Formula, Functional, Remark, Work of interfacial separation [J m-2]
film of Ni2In3 (01-11) on Lu2O3 (100), ML-r2SCAN+rVV10, this method failed a lab check, 1.36